Within ML-r2SCAN with HSE06's shift, amorphous (Al2O3)0.227(SiO2)0.344(HfO2)0.282(TiO2)0.147 (remark: a learned potential made the glass; this method failed a lab check) is found to have an estimated Tauc gap of 4.5 eV.
Within ML-r2SCAN+rVV10, a film of Sn(100) on corundum-structured In2O3(0001) (remark: this method failed a lab check) is found to have a work of separation of 1.0 J/m².
O20Ra6Sc3SiTa3(100) surface [P2/c] was studied in ML-DFT (r2SCAN), where its ionization potential equals 4.3 eV.
Within ML-r2SCAN, averaged at 300 K, over all directions, BeFr2GeS4 [I-4] is found to have a mean hole mass of 1.7 mₑ.
Within ML-DFT (r2SCAN), crystalline Ti3Ag on amorphous ZrO2 (remark: a learned potential made the glass) is found to have a unrelaxed work of separation of 4.2 J/m².
Within ML-DFT (r2SCAN), the magnesium–zirconium anti-site defect pair in Mg4N4Zr [P-1] (charge: 0) is found to have an energy to exchange two nearby atoms of 0.7 eV.
amorphous Fe75La14P11 was studied in ML-DFT (r2SCAN) (remark: a learned potential made the glass; the modulus is about 15% above a fully relaxed glass's), where its Young's modulus equals 91 GPa.
Within ML-DFT (r2SCAN), RbClO [I4/mmm] is found to have a bulk modulus of 18 GPa.
Within ML-r2SCAN+rVV10, amorphous Ge36Te33Se20S11 (at.%) (remark: a learned potential made the glass) is found to have a formation energy of -0.1 eV/atom.
amorphous GeO2–HfO2 (93 mol% GeO2, 7 mol% HfO2) was studied in ML-DFT (r2SCAN) (remark: a learned potential made the glass), where its estimated gap with tail states equals 3.8 eV.
Within ML-DFT (r2SCAN), AuC2TeV4 [P-6m2] is found to have a plasma frequency of 2.9 eV.
AcAlBaSe4 [P21/m] was studied in ML-r2SCAN+rVV10, where its hole mass equals 0.6 m_e.